Machine-learning estimates, not calculations

With ML-predicted HSE, we obtain for the tin-titanium pair (Sn_Al–Ti_Al) in w-aluminium nitride (remark: shallow levels aren't counted) an Ec − ε(+/2+) of 2.66 eV.

With estimated HSE, we obtain for the copper-beryllium pair (Cu_Hf–Be_i) in o-hafnium(IV) oxide (Pca21) (remark: shallow levels aren't counted) an ε(0/+) − Ev of 1.33 eV.

With ML-estimated r²SCAN, we obtain for the niobium–vacancy pair moving on the carbon sublattice in rock-salt tantalum(IV) carbide (Fm-3m) a migration barrier of 4.11 eV.

Calculations on the phosphorus–vacancy pair moving on the oxygen sublattice in zircon-type hafnium(IV) silicate (I41/amd) (1+ charge state) with estimated r²SCAN yield a migration barrier of 2.54 eV.